According to ML-r²SCAN, Au2CrO5 in C2/c has a G-modulus of 19.8 GPa.

According to ML-r²SCAN+rVV10 with HSE06 band edges, Sb(0001) on top of Hf-terminated orthorhombic perovskite-structured SrHfO3(101) has an n-SBH of 3.44 eV.

According to ML-r²SCAN with HSE06 band edges, substitutional N on the O site (N_O) in brownmillerite In2Ba2O5 (in the growth regime where the defect forms most readily) (remark: further charges may be stable) has a defect formation energy E^f for a mid-gap Fermi level of 2.60 eV.

At the ML-r²SCAN+rVV10 with HSE06 band edges level, substitutional Si on the Sb site (Si_Sb) in CuNa2SbSe4 in No. 121 (remark: further charges may be stable) shows a charge-state transition level (-1/0) referenced to the VBM of 0.31 eV.

According to ML-r²SCAN, AlHfIr2 in No. 139 has an average linear thermal expansion coefficient at 300 K of 7.3 10⁻⁶/K.

According to ML-r²SCAN, La6W2N7 in I4/mmm has a formation energy from the elements of -1.33 eV atom⁻¹.

At the ML-r²SCAN+rVV10 level, a neutral vacancy on the O sublattice (V_O) in FeO in No. 129 (O-rich) shows a defect formation enthalpy ΔH_f of 4.55 eV.

According to an ML model of a dielectric-dependent hybrid with spin–orbit coupling, SrZr0.5Ti0.5O3/KNbO3 on NaTa0.25Nb0.75O3(001) (remark: this method failed a lab check) has a conduction band discontinuity ΔE_c (positive if higher in KNbO3) of -1.59 eV.